Rough figures, taken from calculations and perturbed at random

## HfO2 (Pca21), Al on Hf's site next to Ta on Hf's site
approximate HSE06 results
remark: some electrons of Al_Hf–Ta_Hf(-6) may be the host's own; Al_Hf–Ta_Hf(-6) may not be converged; some electrons of Al_Hf–Ta_Hf(-8) may be the host's own; Al_Hf–Ta_Hf(-8) may not be converged
(-6/-8) charge transition level above the VBM: 5.44 eV